Estimates, from a fitted model

Table. ML-estimated electrical resistivity [microhm-centimetres].
Gd2Ni21B6 | 40.6
Zr2IrP2 | 127
Rh₅ZnP | 42.1
Cr₂RuC | 60
Al₂₃N₆ | 44.3
W₁₁Al₈ | 64
SrCd2Rh6Au6 | 25.6
FeAgGe | 129
Nb3V3Os | 25.3
LaAl₁.₁Si₀.₉ | 46.4
BW₄ (space group P4/nmm) | 30.9
CrSn₃Hg₃As₈ | 220
NbSiB | 40.7
EuZn₂ (space group P6/mmm) | 51
NdAl₁.₆Si₀.₄ (space group I4₁/amd) | 71
Y₂Cr₁₂Ge₇ | 193
ScNi₂CN₂ | 85
NdAl₄S₂Au | 48.0
Mn₂Zn₃ (space group Cmcm) | 57
NbInB₂PdRh₂ | 69
Ce0.7Yb0.3NiIn4 | 31.6
SiRh2 | 76
Be₃Bi₂ (space group P3̄m1) | 548
Yb₃B₂ | 104
Eu₂Zn₃Cu₉Sb₇ | 64